## amorphous Ga0.82Mg0.18O0.83N0.39
an ML model of a learned potential results
density: 4.14 g/cm³

## amorphous Te52As32S11Si5
an ML model of a learned potential results
density: 4.91 g/cm³

## amorphous Ga25Se61Te14
an ML model of a learned potential results
density: 4.69 g/cm³

## amorphous Se85As15
an ML model of a learned potential results
density: 4.13 g/cm³

## amorphous Ge28As7Te65
an ML model of a learned potential results
density: 5.28 g/cm³

## amorphous Al87Sr13 oxide
an ML model of a learned potential results
density: 3.16 g/cm³

## amorphous SiO2-Al2O3-Y2O3 (molar ratio 56.1:25.9:18)
an ML model of a learned potential results
density: 3.25 g/cm³

## amorphous Si35Mg34Al25Ti6 oxynitride with 39% N
an ML model of a learned potential results
density: 2.88 g/cm³